Estimates, from a fitted model

Columns: ML-estimated high-frequency dielectric constant; ML-estimated ε_0; ML-estimated Debye characteristic temperature [K]; ML-estimated band-gap energy [electron volts]
NaGaS2 4.2 9.0 265 3.55
Rb2ZnIn2CoS6 4.3 8.4 219 2.40
Sr2Cd2Fe12O22 5.3 19.3 496 1.80
SnCdSe2 12 31.4 190 0.89
Ba2Zn9O14 3.9 11.9 375 2.96
Sr2Y12Mg2NiO23 3.8 16.6 500 4.34
KBi5Se8 16 69 162 0.53
NaRuPO5 4.7 11.0 477 1.00
Al0.2744Au0.0056In0.04Ga0.68N 4.9 10.0 647 3.48
Yb2Si3Ni2O11 3.4 10.4 510 3.61
Al0.64In0.13Ga0.069Co0.161N 4.8 11.4 670 3.06
Na2Ge3WO10 3.2 11.8 391 3.87
V2NiBi6MoO18 5.6 32.5 285 2.17
Sn3S4 10 22.3 220 1.10
Si0.9C0.1 11 12.2 666 0.92
DyYO3 3.8 16.8 445 5.65
CaMoF6 2.0 5.1 267 2.33
RbCrAs2O7 (space group P21/c) 3.1 7.5 380 2.80
Al0.41In0.03Ga0.112B0.448N (space group P6_3mc) 4.2 9.7 864 5.07
MgGeP2 (space group I-42d) 8 10.8 397 2.08
Ba3InBi3Te9 15 52 162 0.46
SeF6 1.9 3.59 152 6.77
SmZn2Sn2F15 2.1 6.4 300 6.28
LaYTe3 10 20.0 199 0.78
CuAu2Se4 14 16.9 172 0.72
EuBe2P2 (space group P-3m1) 10 14.3 446 0.99
Ba4P2.56Sb0.04 9 25.7 191 1.06
VInTe1.92W0.08O8 4.7 25.2 309 3.04
CeFeSe3 12 22.7 227 0.51
Ge0.92Si0.08V4S8 12 13.1 383 0.38
Te0.8S0.2 18 32.5 153 0.67
Y6ZnBr2N3Cl9 3.7 9.6 246 3.58